ML estimates

[ML-r²SCAN] tetragonal Hf3TaTi4Ge4N4 (space group I4/mmm): maximum plasma frequency = 4.6 eV